Rough figures, taken from calculations and perturbed at random

Calculations on Li on Mg's site next to Sc on Mg's site in MgO (space group Fm-3m) with approximate hybrid DFT (HSE06) (remark: at or just beyond a band edge in HSE06) yield an acceptor ionization energy (0/-) of 6.66 eV.